ML estimates for possibly hypothetical materials.

1. Sc7SnS5 (Cmcm, no. 63): ML-DFT (r2SCAN) transverse acoustic velocity 3.59 km s⁻¹
2. CoMn4O8 (C2/m, no. 12): ML-r2SCAN+U transverse acoustic velocity 3.59 km s⁻¹
3. LaAsSe (Pnma, no. 62): ML-DFT (r2SCAN) transverse acoustic velocity 2.63 km s⁻¹
4. SrSeO4 (Cmce, no. 64): ML-DFT (r2SCAN) transverse acoustic velocity 2.43 km s⁻¹